Estimates for ideal, clean interfaces

R-3m PtCoO2(0001) on Pnma BiF3(100) was studied in estimated r²SCAN+rVV10 (remark: this method failed a lab check: work of separation), where its work of separation per unit area equals 2.09 J m-2.